{"compound": "TiPdIn intermetallic", "space_group": "P2_1/m", "system": "(012) surface plane", "method": "ML-r2SCAN", "workfunction [eV]": 4.27}
{"compound": "Mg3Ru on an a-HfSiO4 substrate", "method": "ML-r2SCAN", "remark": "a learned potential made the glass; this method failed a lab check", "effective work function [eV]": 3.68}
{"compound": "LiCdGaS3", "space_group": "Cc", "method": "ML-r2SCAN and r2SCAN+rVV10", "static k value": 8.0}
{"compound": "Si-ended Ti3SiC2(0001) covered by Cu(001)", "method": "ML-r2SCAN+rVV10", "remark": "this method failed a lab check", "interfacial work of separation [J m-2]": 3.53}
{"compound": "PtGe2/InGaP2(001) metal-semiconductor junction", "method": "ML-r2SCAN", "interfacial energy [J m-2]": 0.66}
{"compound": "Ca2V3H3WO12", "space_group": "C2/m", "method": "ML-HSE06", "predicted band gap [eV]": 2.41}
{"compound": "manganese chromium nitride MnCr2N3", "space_group": "C2/m", "system": "(001) surface plane", "method": "an ML model of the study of adsorption in HSE06+D4 (starting from r2SCAN's structures)", "ΔE_ads of H (HSE06-D4) [eV]": -0.69}
{"compound": "TaC on AlAs(110)", "method": "ML-r2SCAN with HSE06 band edges", "remark": "this method failed a lab check", "E_c − E_F at the interface [eV]": 0.62}
{"compound": "Eu6BrO12", "space_group": "R-3", "method": "ML-HSE06", "predicted band gap [eV]": 0.00}
{"compound": "amorphous SiO2/HfO2 interface with 10.9×10¹⁴ cations per cm² (50% Ac, 50% La) added as an oxide layer", "method": "ML-r2SCAN", "remark": "a learned potential made the glass; this method failed a lab check; the HfO2 is largely crystalline", "shift in threshold voltage [V]": -0.630}
{"compound": "Li2MgPbSe2S2", "space_group": "C2", "system": "evaluated at temperature T = 300 K", "method": "ML-r2SCAN", "isotopically pure lattice thermal conductivity [W/(m K)]": 4.8}
{"compound": "Ca10Ga2Sn3Ir4Pt6", "space_group": "Pm", "method": "ML-r2SCAN", "formation energy from the elements [eV/atom]": -0.82}
{"compound": "TiTe", "space_group": "Cmmm", "system": "(001) surface", "method": "ML-r2SCAN", "surface energy [J m-2]": 0.59}
{"compound": "BaPd3Zn9", "space_group": "C2/m", "method": "ML-r2SCAN", "incompressibility [GPa]": 87}
{"compound": "Ta2Re2SnBiRh3", "space_group": "Cmcm", "method": "ML-r2SCAN", "plasma frequency ω_p [eV]": 2.57}
{"compound": "ruthenium gallium germanide Ru2GaGe", "space_group": "P4/mmm", "method": "ML-r2SCAN", "formation energy from the elements [eV/atom]": -0.29}
{"compound": "Na2HgSnSe2S2", "space_group": "Fmm2", "system": "Se vacancy", "method": "ML-HSE06", "remark": "further charges may be stable", "charge-state transition level (0/−1) referenced to the VBM [eV]": 1.87}
{"compound": "Nb5SiSb2", "space_group": "I4/mcm", "method": "ML-r2SCAN+rVV10", "formation energy from the elements [eV/atom]": -0.50}
{"compound": "Ca5Si3/InGaAs2(001) metal-semiconductor junction", "method": "ML-r2SCAN with HSE06 band edges", "remark": "this method failed a lab check", "E_c − E_F at the interface [eV]": -0.25}
{"compound": "hexagonal AuSn(10-11)/tetragonal LiOH(001) stack", "method": "ML-r2SCAN+rVV10 with HSE06 band edges", "remark": "this method failed a lab check", "E_c − E_F at the interface [eV]": 3.27}
{"compound": "Ir", "space_group": "P63/mmc", "system": "dilute Nb solute", "method": "ML-r2SCAN", "heat of solution ΔH_sol from the pure element [eV]": -2.20}
{"compound": "AlGa intermetallic", "space_group": "Pnma", "method": "ML-r2SCAN", "formation energy from the elements [eV/atom]": 0.08}
{"compound": "C15 Laves phase CeRh2", "method": "ML-r2SCAN", "shear modulus of elasticity [GPa]": 50}
{"compound": "CaSnAs2Au4S2", "space_group": "C2/c", "method": "ML-r2SCAN+rVV10, quasi-harmonic to first order", "r2SCAN-calculated average linear thermal expansivity at room temperature [10⁻⁶/K]": 9.7}